compound & space group & method & electronic dielectric permittivity ε_el (r2SCAN meta-GGA) \\
\hline
Y₇HfSi₈O₂₈ & P1, No. 1 & ML-r2SCAN & 3.41 \\
Bi₂TeS₂ & Pbcn, No. 60 & ML-r2SCAN & 15.4 \\